Estimates, from a fitted model

For each compound: ML-estimated volume per atom [Å³/atom]; ML-estimated shear modulus [gigapascals]; ML-estimated Young's modulus [GPa]
Pb6LaIO7: 21, 18.7, 48
WHfLi2O6: 10.7, 73, 180
AgLiF2: 11.9, 18.5, 48
In7Fe8La21N12: 22, 36.4, 100
FeHo2O4: 13.3, 57, 150
Cd2PHO5: 11.8, 30.4, 80
PdYbSi2: 17.3, 49.1, 130
ZnLi0.6Au2.4: 15.6, 28.7, 80